{"compound": "Co3Ge2Ir8Pt3", "space_group": "R-3m, rhombohedral", "method": "ML-r2SCAN", "elastic shear modulus [GPa]": 123}
{"compound": "Na9CrN5", "space_group": "P-1, triclinic", "method": "ML-r2SCAN", "predicted bandgap energy [eV]": 0.66}